Values estimated by a neural network for possibly hypothetical materials (not calculations)

ML-r²SCAN predicts that Ga5 Pd1 Y3 (P-62m, hexagonal) has a predicted E$_g$ of 0.00 eV. an ML model of a dielectric-dependent hybrid with spin–orbit coupling predicts that K$_{0.5}$Ag$_{0.5}$Ta$_{0.5}$Nb$_{0.5}$O$_3$/KNbO$_3$, (001) orientation, at the in-plane lattice constant of SrTiO$_3$ (remark: this method failed a lab check) has a ΔE$_v$ (first layer relative to the second layer) of 0.39 eV. ML-r²SCAN gives the (101) face of F2 Hf1 Sr1 (P4/mmm, tetragonal) a vacuum work function of 2.57 eV. ML-r2SCAN with HSE06's shift gives glassy Si-Al-Sr-O (cation ratio Si:Al:Sr = 68:20:12) (remark: a learned potential made the glass; this method failed a lab check) a predicted Tauc-plot optical bandgap of 6.75 eV. ML-HSE06 with spin–orbit coupling gives Ga$_{0.625}$In$_{0.375}$As/Al$_{0.9375}$In$_{0.0625}$Sb, (001) orientation, at the in-plane lattice constant of InAs$_{0.625}$P$_{0.375}$ (remark: this method failed a lab check) a ΔE$_c$ (second layer relative to the first layer) of 1.11 eV. ML-r²SCAN predicts that Gd2 Hg1 S4 (Fd-3m, cubic) has a modulus of elasticity in shear of 21.1 GPa. ML-HSE06 predicts that LaClF2 (Cmcm) has a predicted E$_g$ of 6.79 eV. ML-r2SCAN+rVV10 predicts that glassy Hf-Si-La-O (cation ratio Hf:Si:La = 63:26:11) (remark: a learned potential made the glass) has a density (d) of 7.20 g cm⁻³. ML-r²SCAN predicts that Al3 Be4 Pd1 Y4 (P-6m2, hexagonal) has an electrical resistivity at 300 K of 50 μΩ cm. ML-r2SCAN+rVV10 with HSE06 band edges predicts that Bi$_2$Te$_3$(0001)/NaO(10-10) has a ΔE$_v$ (film relative to the substrate) of 0.49 eV. ML-r2SCAN with HSE06's shift predicts that amorphous Hf67Zr24B9 oxide (remark: a learned potential made the glass; this method failed a lab check) has a predicted Tauc-plot optical bandgap of 5.31 eV. ML-r²SCAN predicts that the crystalline Ta$_3$TiN$_4$/HfSiO$_4$ interface, with 2 interfacial O atoms per nm² (remark: a learned potential made the glass) has a work of adhesion W$_{ad}$ for rigid separation of 1.87 J/m². ML-r2SCAN+rVV10 with HSE06 band edges gives single-layer TiS$_3$ on a graphite electrode (remark: this method failed a lab check) a barrier height Φ$_{Bn}$ of 0.30 eV. ML-r²SCAN gives Ac1 Nb1 O4 (Cmc2$_1$, orthorhombic) a predicted E$_g$ of 3.41 eV. ML-r²SCAN predicts that AlOCr (C2/m) has a K$_0$ of 133 GPa. ML-r2SCANh predicts that Bi3 Li1 Nb1 O9 Sc1 (R-3, rhombohedral) (remark: without LO-TO splitting) has a highest-frequency Γ mode without LO–TO splitting of 763 1/cm.